Task: estimate the ML-DFT (r2SCAN) result for BaAu$_{2}$Si$_{2}$ (I4/mmm, no. 139).
Answer: plasma frequency 5.46 eV

Q: What does ML-r2SCAN with HSE06 band edges give for the point defect N$_\text{O}$ in Ge(SeO$_{3}$)$_{2}$ (P2$_{1}$/c, no. 14) (in the growth that favours it most) (remark: further charges may be stable)?
A: The formation energy with Fermi level in mid gap is 3.82 eV.

Task: estimate the ML-hybrid DFT (HSE06) result for a MgZn$_{3}$S$_{4}$(102) slab (I$\bar{4}$2m, no. 121) (from the bulk band edges).
Answer: ionization potential 6.88 eV

Q: What does ML-r2SCAN+rVV10 with HSE06 band edges give for the point defect Li$_\text{Sr}$ in Sr$_{2}$GaAlSe$_{5}$ (Cmc2$_{1}$, no. 36) (in the growth that favours it most) (remark: further charges may be stable)?
A: The formation energy with Fermi level in mid gap is 0.31 eV.

Task: estimate the ML-DFT (r2SCAN) result for Ba$_{7}$Ta$_{8}$O$_{24}$ (I4/mmm, no. 139).
Answer: shear modulus 105 GPa

Q: What does ML-hybrid DFT (HSE06) give for interstitial Mg in Ra5MgZrCO10 (P2) (remark: further charges may be stable)?
A: The transition level above valence band (+1/0) is 3.89 eV.

Q: What does ML-hybrid DFT (HSE06) give for TcSn$_{15}$Ge$_{31}$Si$_{16}$S (P1, no. 1)?
A: The predicted band gap is 0.52 eV.

Q: What does ML-r2SCAN+rVV10 with HSE06 band edges give for the MoSi$_{2}$(110)/ML phosphorene junction (remark: this method failed a lab check)?
A: The electron barrier is 0.50 eV.